Estimates, from a fitted model

# ML-estimated room-temperature resistivity [μΩ cm]; ML-estimated formation enthalpy [eV per atom]
Hf2AlN 32.9 -1.16
Fe3O 105 -0.54
ZrPtP 234 -1.24
SmGe2Os2 73 -0.48
SrFe2Sb1.4P0.6 212 -0.55
La3Ni1.9Fe0.1B2N2.92 (space group I4/mmm, no. 139) 80 -1.13
PdRhS2 60 -0.46
YTi9N9 (space group P-1, no. 2) 51 -1.78
Ce0.9Bi0.1Rh1.85As2 100 -0.93
CeAs3Ir 266 -0.89
La2Pd12P7 91 -0.79
Ce5NiSn3 221 -0.74
B2Pd2Pb 48.8 -0.18
DySnPt2 39.4 -1.02
Cr0.97Fe0.03 22.4 0.07
Nd3Mn13B2 193 -0.16
TiC2 42.1 -0.37
VGaSi 75 -0.36